Co3NdSi2 in P6/mmm, #191 by ML-r2SCAN → free-carrier plasma frequency 4.14 eV
amorphous SiO2-CaO-WO3 (38 mol% CaO and 6 mol% WO3, balance SiO2) by ML-r2SCAN+rVV10 (remark: a learned potential made the glass) → mass density ρ_m 3.01 g/cm³
amorphous La53Se41S6 by ML-r2SCAN with HSE06's shift (remark: a learned potential made the glass; this method failed a lab check) → estimated Tauc gap 2.57 eV
Fe2OTc in C2/m, #12 by ML-r2SCAN → estimated bandgap 0.00 eV